# ML estimates for known or invented materials

[ML-r2SCAN] BaSnRh (P4/nmm): luminous transmittance T_lum for a 10 nm thin film = 38 %
[ML-r2SCAN] PdIr5Sn (P4/mmm): luminous transmittance T_lum for a 10 nm thin film = 15 %
[ML-r2SCAN] CaAg4Al6 (P-6m2): luminous transmittance T_lum for a 10 nm thin film = 19 %
[ML-r2SCAN] Mg4Pd2Zn (P4/mmm): luminous transmittance T_lum for a 10 nm thin film = 35 %
[ML-r2SCAN] LaCd2Pt2 (P4/mbm): luminous transmittance T_lum for a 10 nm thin film = 32 %
[ML-r2SCAN] Sc4Zr2Ti3Al19 (P4/mmm): luminous transmittance T_lum for a 10 nm thin film = 21 %
[ML-r2SCAN] PdAuSbGa (F-43m): luminous transmittance T_lum for a 10 nm thin film = 21 %
[ML-r2SCAN] Ca2Ni3Ga5 (Ibam): luminous transmittance T_lum for a 10 nm thin film = 34 %
[ML-r2SCAN] Hf2GeO (P63/mmc): luminous transmittance T_lum for a 10 nm thin film = 24 %
[ML-r2SCAN] La2Ni2Si (Immm): luminous transmittance T_lum for a 10 nm thin film = 21 %
[ML-r2SCAN] La12Cu4CSe3 (C222): luminous transmittance T_lum for a 10 nm thin film = 41 %
[ML-r2SCAN] Ca2Rh2Au (P4/mbm): luminous transmittance T_lum for a 10 nm thin film = 26 %